Formula & Space group & Functional & Result \\
\hline
Hf3ZrIn6Si4C4 & P1 & ML-r2SCAN & predicted energy gap including spin-orbit interaction 0.00 eV \\
Mg$_2$CoZn$_2$Se$_5$ & I$\bar{4}$m2 & ML-r2SCAN+rVV10 and r2SCAN & vibrational frequency with the highest IR intensity 270 cm⁻¹ \\